This document contains no calculations or measurements, only machine-learned estimates of what each named method would give. Some random noise has been added.

Evaluating the complex binding energy (neutral pair from neutral constituents, energy cost of separating the pair) for the Sr-Pd pair (Sr$_\text{W}$–Pd$_\text{i}$) in 2H-tungsten disulfide with ML-HSE gives 1.77 eV.
For a system consisting of the complex formed by an interstitial titanium atom and an interstitial iron atom (Ti_i–Fe_i) in fluorite CeO2, the ML-HSE pair binding energy (neutral defects, positive = bound) is 1.0 eV.
Within the ML-HSE approximation, the association energy (energy released on pairing) for neutral defects for a titanium–iron defect pair (Ti_Hf–Fe_Hf) in monoclinic HfO2 takes the value 1.06 eV.
Density functional theory with ML-HSE puts the association energy (neutral defects, positive means attraction) for the (N_i + Ba_Si) complex in 3C-SiC (F-43m) at 1.83 eV.
In the case of a nearest-neighbor $\mathrm{Hf_{i}}$–$\mathrm{Pd_{Sc}}$ pair in cubic scandium oxide, the E$_{b}$ for neutral pair from neutral constituents (> 0 is attractive) from ML-HSE is 6.6 eV.
Next is the first-neighbour pair formed by Nb at a site normally held by Te and an added vanadium atom on top of the layer in single-layer molybdenum ditelluride, where ML-HSE puts the binding energy (energy released when two neutral defects form a neutral pair) at 0.1 eV.
For Y on Hf's site next to interstitial Au in HfZrO4 (Pc, an ordered alloy), the binding energy of the complex for neutral pair from neutral constituents (positive = bound) expected from ML-HSE is 1.8 eV.
We report the ML-HSE complex binding energy (> 0 is attractive) for neutral pair from neutral constituents for a Nb atom occupying a W lattice site next to interstitial Zn in tungstenite (WS2) (P6_3/mmc) as 1.7 eV.
For a system consisting of Mn on Ge's site next to P on O's site in alpha-quartz GeO2 (P3121), the ML-HSE binding energy (> 0 is attractive) for neutral defects is about 2.0 eV.
For a W atom occupying a Sn lattice site paired with the O vacancy in α-SnO (P4/nmm), the ML-HSE association energy (isolated defects minus complex) for neutral defects is about 0.81 eV.
Within the ML-HSE approximation, the E_bind (energy released on pairing) for neutral pair from neutral constituents for an Ag_La-Crᵢ pair in rhombohedral LAO takes the value about 6.6 eV.
For the (Liᵢ–Mnᵢ) defect complex in cubic scandium(III) oxide (Ia-3), the ML-HSE binding energy for neutral pair from neutral constituents (> 0 is attractive) is 0.5 eV.
Modelling the complex formed by O at an interstitial site and Pd at an interstitial site in gallium antimonide with ML-HSE, one finds that the binding energy of the complex (positive = bound) for neutral pair from neutral constituents is about 0.9 eV.
What does ML-HSE give for the pair binding energy (neutral pair from neutral constituents, positive if bound) of the Co$_{\mathrm{i}}$–Si$_{\mathrm{O}}$ complex in A-La$_{2}$O$_{3}$? 3.3 eV.
The short answer is that the ML-HSE binding energy for neutral pair from neutral constituents (positive if bound) for interstitial Fe next to interstitial Sc in alpha-SnO (P4/nmm) is about 0.3 eV.
Estimated complex binding energy (neutral defects, positive means attraction) for the arsenic–gold complex (As<sub>O</sub>–Au<sub>i</sub>) in HfZrO<sub>4</sub> (Pc, ordered alloy structure) (ML-HSE): about 1.2 eV.
ML-HSE predicts the association energy (neutral pair from neutral constituents, energy released on pairing) for an oxygen–platinum defect pair (O(i)–Pt(i)) in 2H-tungsten(IV) selenide to be 1.0 eV.
If ML-HSE is used for Au at an interstitial site adjacent to a P-for-O substitution in α-quartz GeO₂, the resulting complex binding energy (neutral defects, energy released on pairing) is about 1.7 eV.
